{"formula": "CH2I6O2", "sg": "P-1", "xc": "ML-r²SCAN+rVV10", "ΔHf [eV per atom]": -0.3}
{"formula": "GaTiN", "sg": "P4/mmm", "xc": "ML-GGA-PBEsol", "intrinsic resistivity at 300 K [μΩ cm]": 24}